Estimates for ideal, clean interfaces

crystal	theory	remark	result
Hf(0001) on NaF(001) (rock salt structure)	ML-r2SCAN+rVV10	this method failed a lab check: a work of adhesion's change between two substrates	reversible work per unit area to separate the interface into two free surfaces 0.57 J m⁻²
PtP$_{2}$(100)/SrHCl(001) junction	ML-r2SCAN+rVV10	-	work per unit area to separate the interface into two free surfaces 0.58 J m⁻²
P63/mmc V2AlC(0001) on R-3m RbLuO2(0001)	ML-r2SCAN+rVV10	this method failed a lab check: work of separation	work per unit area to separate the interface into two free surfaces 0.57 J m⁻²
Nb$_{3}$Se$_{4}$(10$\bar{1}$0)/Ba$_{2}$ZrS$_{4}$(001) junction	ML-r2SCAN+rVV10	this method failed a lab check: work of separation	work per unit area to separate the interface into two free surfaces 0.93 J m⁻²
Ir(111) bonded to V-ended V$_{3}$Si(111) (A15 structure)	ML-r2SCAN+rVV10	this method has passed no lab check, and failed one on pairs that react	reversible work per unit area to separate the interface into two free surfaces 5.44 J m⁻²
TmTl(100)/Hf(10$\bar{1}$1) junction	ML-r2SCAN+rVV10	-	work per unit area to separate the interface into two free surfaces 2.9 J m⁻²
TaSi$_{2}$(0001)/YSF(0001) junction	ML-r2SCAN+rVV10	this method failed a lab check: work of separation	work per unit area to separate the interface into two free surfaces 1.08 J m⁻²
Sr$_{2}$Ru$_{3}$O$_{10}$(10$\bar{1}$)/V$_{3}$Sb(100) junction	ML-r2SCAN+rVV10	-	work per unit area to separate the interface into two free surfaces 4.97 J m⁻²
Zr$_{3}$Te(100)/SnF$_{4}$(001) junction	ML-r2SCAN+rVV10	this method failed a lab check: work of separation	work per unit area to separate the interface into two free surfaces 3.87 J m⁻²
Nb$_{3}$B$_{4}$(101)/NiAs(10$\bar{1}$0) junction	ML-r2SCAN+rVV10	-	work per unit area to separate the interface into two free surfaces 2.82 J m⁻²
Ta$_{2}$C(0001)/Ni$_{3}$Si(111) junction	ML-r2SCAN+rVV10	-	work per unit area to separate the interface into two free surfaces 5.32 J m⁻²
ErMg(110)/Ti$_{3}$AlN(100) junction	ML-r2SCAN+rVV10	-	work per unit area to separate the interface into two free surfaces 2.44 J m⁻²
F-43m TiPtSn(110) on Cmcm Ta3N5(001)	ML-r2SCAN+rVV10	-	work per unit area to separate the interface into two free surfaces 2.16 J m⁻²
LuIr$_{2}$(100)/LaNi$_{2}$(100) junction	ML-r2SCAN+rVV10	-	work per unit area to separate the interface into two free surfaces 4.53 J m⁻²
Pm-3m TiIr3(111) on P-31m PbSb2O6(11-20)	ML-r2SCAN+rVV10	this method failed a lab check: work of separation	work per unit area to separate the interface into two free surfaces 2.6 J m⁻²
Pnma Co2Si(100) on P4/mmm K2PdCl4(001)	ML-r2SCAN+rVV10	this method failed a lab check: work of separation	work per unit area to separate the interface into two free surfaces 1.14 J m⁻²
MnPS$_{3}$(001)/Ba$_{5}$Nb$_{4}$O$_{15}$(0001) junction	ML-r2SCAN+rVV10	-	work per unit area to separate the interface into two free surfaces 0.38 J m⁻²
I41/amd MoB(001) on R-3m Ba3Nb2O8(01-12)	ML-r2SCAN+rVV10	this method failed a lab check: work of separation	work per unit area to separate the interface into two free surfaces 0.89 J m⁻²
P-3m1 Cs2PtC2(11-20) on P41212 SiO2(001)	ML-r2SCAN+rVV10	-	work per unit area to separate the interface into two free surfaces 2.11 J m⁻²
Al(110)/PaIr$_{3}$(100) junction	ML-r2SCAN+rVV10	-	work per unit area to separate the interface into two free surfaces 5.38 J m⁻²
Dy(0001)/W$_{2}$C(101) junction	ML-r2SCAN+rVV10	-	work per unit area to separate the interface into two free surfaces 4.25 J m⁻²
P21/c Co2Al9(101) on Pm-3m RuAl(111)	ML-r2SCAN+rVV10	-	work per unit area to separate the interface into two free surfaces 4.98 J m⁻²
P6/mmm CoSn(10-10) on Pm-3m TiRe(110)	ML-r2SCAN+rVV10	-	work per unit area to separate the interface into two free surfaces 3.9 J m⁻²
Ti$_{3}$InN(110)/LaRh(111) junction	ML-r2SCAN+rVV10	-	work per unit area to separate the interface into two free surfaces 3.06 J m⁻²
HoRh(100)/LiTaO$_{3}$(11$\bar{2}$0) junction	ML-r2SCAN+rVV10	this method failed a lab check: work of separation	work per unit area to separate the interface into two free surfaces 2.06 J m⁻²
CuZn(110) bonded to LaScO$_{3}$(001) (orthorhombic perovskite structure)	ML-r2SCAN+rVV10	this method failed a lab check: a work of adhesion's change between two substrates	reversible work per unit area to separate the interface into two free surfaces 1.05 J m⁻²
Pm-3n Mo3Ga(100) on F-43m NiMnSb(111)	ML-r2SCAN+rVV10	-	work per unit area to separate the interface into two free surfaces 3.8 J m⁻²
P4/mmm CoPt(001) on C2/c Bi2Se3O10(110)	ML-r2SCAN+rVV10	this method failed a lab check: work of separation	work per unit area to separate the interface into two free surfaces 2.1 J m⁻²
LaRh$_{2}$(110)/Pt$_{3}$Si(10$\bar{1}$) junction	ML-r2SCAN+rVV10	-	work per unit area to separate the interface into two free surfaces 4.09 J m⁻²
KErS$_{2}$(10$\bar{1}$4)/Rb$_{2}$Se(110) junction	ML-r2SCAN+rVV10	-	work per unit area to separate the interface into two free surfaces 0.39 J m⁻²
TbAs(100)/PdSi(011) junction	ML-r2SCAN+rVV10	-	work per unit area to separate the interface into two free surfaces 1.43 J m⁻²
Ni$_{3}$N(10$\bar{1}$1)/Ag$_{3}$Sn(001) junction	ML-r2SCAN+rVV10	-	work per unit area to separate the interface into two free surfaces 2.99 J m⁻²